Estimated by a model fitted to DFT

## rhombohedral perovskite LaCuO3(01-12) on orthorhombic AlInN2(010) [wurtzite (10-10)]
surrogate r2SCAN+rVV10 results
remark: this method failed a lab check: work of separation
work of separation: 1.95 J/m²

## hexagonal Pt2B(10-10) on fcc copper(110)
surrogate r2SCAN+rVV10 results
work of separation: 3.04 J/m²

## Fd-3m C(100) on P4/nmm PbBrF(001)
surrogate r2SCAN+rVV10 results
work of separation: 0.46 J/m²

## monoclinic Cu6Sn5(100) on trigonal Zr5Te6(11-20)
surrogate r2SCAN+rVV10 results
work of separation: 1.42 J/m²

## tetragonal K2HgO2(001) on orthorhombic bismuth sulfide (100)
surrogate r2SCAN+rVV10 results
work of separation: 0.26 J/m²

## Pm-3m LuPd(100) on P63/mmc V2AlC(0001)
surrogate r2SCAN+rVV10 results
work of separation: 3.69 J/m²

## hexagonal zirconium(0001) on cubic trivanadium silicide (111)
surrogate r2SCAN+rVV10 results
work of separation: 4.3 J/m²

## hexagonal Ti2AlC(0001) on rhombohedral KYS2(10-11)
surrogate r2SCAN+rVV10 results
remark: this method failed a lab check: work of separation
work of separation: 1.5 J/m²

## Pnma SrZnO2(100) on R-3 MgPSe3(0001)
surrogate r2SCAN+rVV10 results
work of separation: 0.31 J/m²

## cubic gallium arsenide (100) on trigonal BaMg2Sb2(0001)
surrogate r2SCAN+rVV10 results
work of separation: 0.99 J/m²

## orthorhombic yttrium monosilicide (010) on hexagonal Hf5Al3N(10-11)
surrogate r2SCAN+rVV10 results
work of separation: 2.53 J/m²

## R-3m RbErO2(10-14) on R-3m NaHoS2(0001)
surrogate r2SCAN+rVV10 results
work of separation: 0.72 J/m²

## tetragonal molybdenum dioxide (101) on cubic Laves phase MgCu2(111)
surrogate r2SCAN+rVV10 results
work of separation: 2.33 J/m²

## rhombohedral SrSn2As2(0001) on cubic LaRh2(111)
surrogate r2SCAN+rVV10 results
work of separation: 1.51 J/m²

## Fd-3m Bi2Ru2O7(111) on Pm-3m FeRh(111)
surrogate r2SCAN+rVV10 results
work of separation: 2.99 J/m²

## hexagonal titanium diboride (10-12) on orthorhombic hafnium disilicide (021)
surrogate r2SCAN+rVV10 results
work of separation: 2.98 J/m²

## cubic SnF3(100) on hexagonal molybdenum ditelluride (0001)
surrogate r2SCAN+rVV10 results
work of separation: 0.16 J/m²

## orthorhombic CaTi2O4(010) on orthorhombic diniobium carbide (100)
surrogate r2SCAN+rVV10 results
work of separation: 2.75 J/m²

## cubic cesium hexachloroplatinate (110) on orthorhombic scandium aluminate (100)
surrogate r2SCAN+rVV10 results
work of separation: 0.45 J/m²

## cubic iridium(110) on tetragonal Mo3B2(100)
surrogate r2SCAN+rVV10 results
work of separation: 5.63 J/m²

## orthorhombic calcium titanate (100) on cubic ScPtSb(110)
surrogate r2SCAN+rVV10 results
work of separation: 1.2 J/m²

## Cmcm ScGe(111) on Fm-3m Rh(111)
surrogate r2SCAN+rVV10 results
work of separation: 3.82 J/m²

## R-3c LaAlO3(0001) on P-3m1 MgO2H2(0001)
surrogate r2SCAN+rVV10 results
work of separation: 0.91 J/m²

## orthorhombic titanium digermanide (010) on chalcopyrite copper aluminum ditelluride (001)
surrogate r2SCAN+rVV10 results
remark: this method failed a lab check: work of separation
work of separation: 1 J/m²

## rhombohedral titanium(III) oxide (11-20) on bct indium(001)
surrogate r2SCAN+rVV10 results
work of separation: 0.89 J/m²

## half-Heusler ZrCoBi(110) on cubic TiPtGe(110)
surrogate r2SCAN+rVV10 results
work of separation: 4.13 J/m²

## cubic hafnium carbide (100) on hexagonal nickel antimonide (10-11)
surrogate r2SCAN+rVV10 results
work of separation: 2.22 J/m²

## hexagonal lanthanum(0001) on orthorhombic aluminum titanate (010)
surrogate r2SCAN+rVV10 results
remark: this method failed a lab check: work of separation
work of separation: 1.63 J/m²

## hexagonal ZrNi3(0001) on B32 LiGa(111)
surrogate r2SCAN+rVV10 results
work of separation: 1.84 J/m²

## Pm-3n V3Sb(110) on Pbcn V2C(010)
surrogate r2SCAN+rVV10 results
work of separation: 6.1 J/m²

## columbite-type magnesium niobate (100) on hexagonal silver cobalt oxide (0001)
surrogate r2SCAN+rVV10 results
work of separation: 1.62 J/m²

## I4/mcm CuAl2(101) on C2/m Sc2Si2O7(010)
surrogate r2SCAN+rVV10 results
remark: this method failed a lab check: work of separation
work of separation: 1.28 J/m²